{"compound": "(11-20) Zr2GaC surface", "space_group": "R3m", "method": "ML-DFT (r2SCAN)", "WF [eV]": 3.1}
{"compound": "(3 1 0) RuPu2O6 surface", "space_group": "Pbcn", "method": "ML-DFT (r2SCAN)", "WF [eV]": 4.7}
{"compound": "(0 1 3) TiHg7Sb16 surface", "space_group": "Pmmm", "method": "ML-r2SCAN+rVV10", "WF [eV]": 4.4}
{"compound": "(11-26) Cr4FeAl7 surface", "space_group": "R-3m", "method": "ML-DFT (r2SCAN)", "WF [eV]": 4.3}
{"compound": "(1 0 0) ZrPdZn surface", "space_group": "P-1", "method": "ML-DFT (r2SCAN)", "WF [eV]": 4.1}
{"compound": "(3 3 1) WCoGaSc surface", "space_group": "F-43m", "method": "ML-DFT (r2SCAN)", "WF [eV]": 3.7}
{"compound": "(1 0 1) ZrAl2 surface", "space_group": "I4/mmm", "method": "ML-DFT (r2SCAN)", "WF [eV]": 4.3}
{"compound": "(1 1 0) CaAg6Ga6 surface", "space_group": "Immm", "method": "ML-DFT (r2SCAN)", "WF [eV]": 4.1}
{"compound": "(10-10) Zr6MnS2 surface", "space_group": "P-62m", "method": "ML-DFT (r2SCAN)", "WF [eV]": 3.5}
{"compound": "(10-13) Y2Zr7Sn3Sb9As surface", "space_group": "P3m1", "method": "ML-DFT (r2SCAN)", "WF [eV]": 4.2}
{"compound": "(11-23) Sr2Rh3Cu surface", "space_group": "R-3m", "method": "ML-DFT (r2SCAN)", "WF [eV]": 3.0}
{"compound": "(0 0 1) HoRhGe surface", "space_group": "Pnma", "method": "ML-DFT (r2SCAN)", "WF [eV]": 2.8}
{"compound": "(1 1 -1) Ra3Ca2Ti3V2 surface", "space_group": "P2/m", "method": "ML-DFT (r2SCAN)", "WF [eV]": 2.5}
{"compound": "(1 0 3) Ba2SrNi6P6 surface", "space_group": "P4/mmm", "method": "ML-DFT (r2SCAN)", "WF [eV]": 3.6}
{"compound": "(0001) AgY2S3 surface", "space_group": "P-3m1", "method": "ML-DFT (r2SCAN)", "WF [eV]": 3.5}
{"compound": "(3 3 1) InCu2Ag surface", "space_group": "Fm-3m", "method": "ML-DFT (r2SCAN)", "WF [eV]": 4.4}